# A fitted model's guesses (not calculations)

Au2 Cu1 O4 (Fddd, #70) was studied in ML-DFT-HSE06, where its estimated band gap equals 2.5 eV. Bi4 O9 Pb3 (Cmm2, #35) was studied in ML-DFT-HSE06, where its estimated band gap equals 2.6 eV. Within ML-DFT-HSE06, Ca2 Na3 Np1 S6 (C2/m, #12) is found to have an estimated band gap of 1.9 eV. Within ML-DFT-HSE06, Ag3 C6 Ir1 Ni2 (C2/m, #12) is found to have an estimated band gap of 0.0 eV. Within ML-DFT-HSE06, CaLu4Sc2Sn2F24 (C2/m) is found to have an estimated band gap of 5.6 eV. Li4HgCdSn2S8 (C2/c) was studied in ML-G0W0 with spin-orbit coupling, where its estimated band gap equals 3.1 eV. Mo2 O8 Sn1 (Amm2, #38) was studied in ML-DFT-HSE06, where its estimated band gap equals 3.6 eV. Within ML-DFT-HSE06, O5 Sn2 Ta1 Tl2 (Cmmm, #65) is found to have an estimated band gap of 0.0 eV. CsBaLiCuSe2 (P-4m2) was studied in ML-HSE06+D3, where its estimated band gap equals 0.2 eV. Within ML-GW (G0W0 from HSE06), K2Co3Se4 (Fmmm) is found to have an estimated band gap of 2.0 eV. Within ML-DFT-HSE06, Cd1 In4 S1 Sn4 (R3m, #160) is found to have an estimated band gap of 0.0 eV. Dy1 O6 Sb1 Sr2 (Fm-3m, #225) was studied in ML-DFT-HSE06 (remark: 4f levels left out), where its estimated band gap equals 5.6 eV. La1 Na1 S2 (I4_1/amd, #141) was studied in ML-HSE06 with spin-orbit coupling, where its estimated band gap equals 3.2 eV. Within ML-DFT-HSE06, Sr3CuIrO6 (C2/c) is found to have an estimated band gap of 1.7 eV. Tl4Ra8AlNb10ReO40 (P4/m) was studied in ML-DD-r²SCANH with spin-orbit coupling, where its estimated band gap equals 2.2 eV. Within ML-DFT-HSE06, RbDyCdSe3 (Cmcm) (remark: 4f levels left out) is found to have an estimated band gap of 3.0 eV.